ML estimates for possibly hypothetical materials (not first-principles results)

ML-r2SCAN with HSE06 band edges predicts that Zr2Rh on AlGaN2(0001) (remark: this method failed a lab check) has a hole injection barrier of 3.0 eV.
ML-r2SCAN with HSE06 band edges gives the Co₃B/6H-SiC(0001) interface (remark: this method failed a lab check) a hole injection barrier of 1.8 eV.
ML-r2SCAN with HSE06 band edges predicts that the TiAl/diamond(110) interface (remark: this method failed a lab check) has a hole injection barrier of 1.0 eV.
ML-r2SCAN with HSE06 band edges predicts that Be2Fe on N-terminated diamond(001) (remark: this method failed a lab check) has a hole injection barrier of 2.2 eV.
ML-r2SCAN with HSE06 band edges predicts that the WIr₃/SiGe(110) interface (remark: this method failed a lab check) has a hole injection barrier of 0.3 eV.
ML-r2SCAN with HSE06 band edges predicts that the RhO₂/ZnSe(110) interface (remark: this method failed a lab check) has a hole injection barrier of 0.7 eV.
ML-r2SCAN with HSE06 band edges gives the PtSn₄/β-Ga₂O₃(2̄01) interface (remark: this method failed a lab check) a hole injection barrier of 3.6 eV.
ML-r2SCAN with HSE06 band edges gives the Nb₃Ge/3C-SiC(001) interface (remark: this method failed a lab check) a hole injection barrier of 1.8 eV.